Predictions of a model fitted to DFT for materials that may not exist

ML-r²SCAN gives AlTaB4 (P6/mmm) an absorption cross section per unit volume of a small sphere in water from 700 to 1350 nm of 4.71 μm²/μm³.
ML-r²SCAN gives CeHTe (P-6m2) an E(VB) − E(VB−1) of 0.096 eV.